{"compound": "Zr3Sn", "space_group": "P4/nmm", "method": "ML-r2SCAN meta-GGA", "energy of formation [eV/atom]": -0.37}
{"compound": "BaNi3Se4", "space_group": "I-42m", "method": "ML-r2SCAN meta-GGA", "estimated band gap [eV]": 0.00}